Rough figures, taken from calculations and perturbed at random

{"formula": "4H-SiC", "case": "nearest-neighbour configuration of P substituting for Si and one F atom in an interstitial position", "xc": "approximate HSE06", "binding energy at E_F = mid-gap [eV]": 0.62}
{"formula": "HfZrO4", "sg": "Pc", "case": "Al_Zr-Ti_Hf complex, an ordered alloy", "xc": "approximate HSE06", "binding energy (Fermi level at mid-gap) [eV]": 0.41}
{"formula": "baddeleyite-type HfO2", "case": "single Sr atom replacing Hf and Ta substituting for Hf side by side", "xc": "approximate HSE06", "pair binding energy (Sr_Hf(-1) + Ta_Hf(+1) → Sr_Hf–Ta_Hf(0)) [eV]": 0.5}
{"formula": "silicon", "case": "N interstitial directly beside S substituting for Si", "xc": "approximate HSE06", "neutral binding energy [eV]": 1.65}
{"formula": "rutile SnO2", "case": "Sn vacancy next to the F_O substitutional defect", "xc": "approximate HSE06", "remark": "F_O–v_Sn can rearrange into a lower defect; v_Sn can rearrange into a lower defect", "binding energy (positive if they attract) (F_O(+1) + v_Sn(-3) → F_O–v_Sn(-2)) [eV]": 2.49}
{"formula": "litharge-type SnO", "case": "interstitial H and a single F atom replacing O side by side", "xc": "approximate HSE06", "energy released by the reaction F_O(+1) + H_i(+1) + 2 e⁻ → F_O–H_i(0) [eV]": 0.68}
{"formula": "bixbyite In2O3", "case": "Zr at a site normally held by In as a nearest neighbour of W on the In sublattice", "xc": "approximate HSE06", "pair binding energy at total charge +4 [eV]": -0.92}
{"formula": "wurtzite AlN", "case": "Sc on the Al sublattice in the first coordination shell of the B_Al substitutional defect", "xc": "approximate HSE06", "binding energy associated with B_Al(0) + Sc_Al(0) + e⁻ → B_Al–Sc_Al(-1) [eV]": 0.49}
{"formula": "CaF2", "sg": "Fm-3m", "case": "V_Ca-H_i complex", "xc": "approximate HSE06", "remark": "the host may rearrange around v_Ca(0)", "binding energy with pair and constituents neutral [eV]": 6.06}
{"formula": "monoclinic ZrO2", "case": "complex of substitutional F on the O sublattice and N in place of one O atom", "xc": "approximate HSE06", "binding energy (positive if they attract) (F_O(+1) + N_O(-1) → F_O–N_O(0)) [eV]": 0.17}
{"formula": "wurtzite ZnO", "case": "Sn-on-Zn substitution adjacent to substitutional In on the Zn site", "xc": "approximate HSE06", "binding energy when E_F lies at mid-gap [eV]": -0.99}
{"formula": "α-Al2O3", "case": "Al vacancy immediately neighbouring a vacancy left by a missing O atom", "xc": "approximate HSE06", "remark": "v_Al can rearrange into a lower defect", "binding energy (positive if they attract) (v_Al(-2) + v_O(+2) → v_Al–v_O(0)) [eV]": 3.11}